Machine-learning estimates (not first-principles results)

Calculations on hexagonal Zr3Al3C5 (0001) on an orthorhombic CuSe2 (010) substrate with ML-r²SCAN+rVV10 (remark: this method failed a lab check) yield a work of separation W_sep of 2.61 J/m^2.

With ML-r2SCAN meta-GGA, we obtain for a triclinic MgCr4FeMo2S8O5(30-2) slab in P-1, no. 2 a specific surface energy of 0.95 J/m^2.

With ML-r²SCAN+rVV10 with HSE06 band edges, we obtain for an Ir (001)/orthorhombic perovskite-structured LaInO3 (100) stack a barrier height Φ_Bn of 1.76 eV.

With ML-r²SCAN with HSE06 band edges, we obtain for Ti on Sn's site in Ga2Ti2Sn2O9 in P21 (remark: further charges may be stable) a transition level ε(0/+) measured from the VBM of 2.13 eV.

With ML-r²SCAN+rVV10 with HSE06 band edges, we obtain for thortveitite-type Lu2Si2O7 (010) deposited on tetragonal CuGaS2 (101) a ΔE_v (Lu2Si2O7 relative to CuGaS2) of -2.23 eV.

Calculations on Pt3Sn in P63/mmc with ML-r2SCAN meta-GGA yield a direction-averaged coefficient of linear thermal expansion (CLTE) at 300 K of 11.2 ppm/°C.

Calculations on a Ca atom occupying a Dy lattice site in trigonal Dy2O3 in P-3m1, no. 164 with ML-HSE06 hybrid DFT (remark: further charges may be stable; 4f levels left out) yield a transition level ε(-/0) measured from the VBM of 0.52 eV.

With ML-r2SCAN meta-GGA, we obtain for a neutral vacant Al site in orthorhombic Hf2AlSi3 in Imm2, no. 44 (Al-rich conditions) an energy of formation of 1.37 eV.

Calculations on a monoclinic Rb3ReN3(010) slab in P21/c, no. 14 (from the bulk band edges) with ML-r2SCAN meta-GGA yield an ionization potential of 1.92 eV.

With ML-r²SCAN+rVV10, we obtain for rhombohedral MgBe7Te8 in R-3m, no. 166 a predicted electronic band gap of 1.57 eV.

Calculations on a trigonal C2O3F2(20-21) slab in P321, no. 150 with ML-r2SCAN meta-GGA yield an ionization potential of 9.01 eV.

Calculations on a tetragonal Ta2AlSi3(001) slab in P4mm, no. 99 with ML-r2SCAN meta-GGA yield a S adsorption energy (r2SCAN) of -2.10 eV.

Calculations on an orthorhombic Th2BiAs(110) slab in Pbcm, no. 57 with ML-r²SCAN+rVV10 yield a work function φ of 3.72 eV.

Calculations on a trigonal BaThPd2P2(0001) slab in P-3m1, no. 164 with ML-r2SCAN meta-GGA yield a work function φ of 1.58 eV.

With ML-r2SCAN meta-GGA, we obtain for the PtBi/GaN (0001) interface an interfacial energy per unit area (γ_int) of 1.46 J/m^2.

With ML-r²SCAN+rVV10, we obtain for amorphous Zr64La28Ni8 oxide (remark: a learned potential made the glass) a mass per unit volume of 5.75 g/cm3.